Machine-learning estimates (not first-principles results).

ML-r²SCAN+rVV10 run on silicon boron magnesium oxide glass (Si0.73B0.13Mg0.14O1.795) (remark: a learned potential made the glass) finished: Young's modulus = 64 GPa
ML-r²SCAN+rVV10 run on amorphous Zn90Ti10 oxide (remark: a learned potential made the glass) finished: Young's modulus = 90 GPa
ML-r²SCAN+rVV10 run on boron tantalum oxide glass (B0.71Ta0.29O1.79) (remark: a learned potential made the glass) finished: Young's modulus = 53 GPa
ML-r²SCAN+rVV10 run on silicon zirconium barium oxide glass (Si0.56Zr0.36Ba0.08O1.92) (remark: a learned potential made the glass) finished: Young's modulus = 76 GPa
ML-r²SCAN+rVV10 run on hafnium aluminum magnesium oxide glass (Hf0.52Al0.36Mg0.12O1.7) (remark: a learned potential made the glass) finished: Young's modulus = 151 GPa
ML-r²SCAN+rVV10 run on amorphous Si84Nb16 oxynitride with 80% N (remark: a learned potential made the glass) finished: Young's modulus = 197 GPa
ML-r²SCAN+rVV10 run on Ti-Ga-O glass (cation ratio Ti:Ga = 83:17) (remark: a learned potential made the glass) finished: Young's modulus = 122 GPa
ML-r²SCAN+rVV10 run on amorphous Zn91Sn9 oxide (remark: a learned potential made the glass) finished: Young's modulus = 95 GPa
ML-r²SCAN+rVV10 run on Se-Sb-Ta glass (16 at.% Sb and 16 at.% Ta, balance Se) (remark: a learned potential made the glass) finished: Young's modulus = 23.9 GPa
ML-r²SCAN+rVV10 run on amorphous Al44Hf24Zr22Y10 oxide (remark: a learned potential made the glass) finished: Young's modulus = 143 GPa
ML-r²SCAN+rVV10 run on amorphous In96V4 oxide (remark: a learned potential made the glass) finished: Young's modulus = 108 GPa
ML-r2SCAN run on glassy Zr-Ir (29 at.% Ir, balance Zr) (remark: a learned potential made the glass; the modulus is about 15% above a fully relaxed glass's) finished: Young's modulus = 86 GPa